Estimates for ideal, clean interfaces

estimated r2SCAN+rVV10 run on P4/nmm LaOF(101) on P4/nmm SrHCl(001) finished: ideal work of separation = 0.33 J m-2
estimated r2SCAN+rVV10 run on Pm-3m LaPd3(110) on F-43m InP(110) (remark: this method failed a lab check: work of separation) finished: ideal work of separation = 2.37 J m-2
estimated r2SCAN+rVV10 run on W (110)/Ti-ended Ti3SiC2 (0001) interface (remark: this method has passed no lab check, and failed one on pairs that react) finished: ideal work of separation = 5.16 J m-2
estimated r2SCAN+rVV10 run on Ta5B6 (010) on TaRu (110) finished: ideal work of separation = 6.13 J m-2